These calculated values have been blurred a little, so none is exact

diamond cubic Si (Fd-3m), C_Si-V_Si pair by approximate HSE06 => energy released by the reaction C_Si(0) + v_Si(-1) → C_Si–v_Si(-1) 0.63 eV
polar orthorhombic HfO2, F atom occupying an O site paired with a Mg_Hf substitution by approximate HSE06 => fixed-charge binding energy (q = -1) 1.28 eV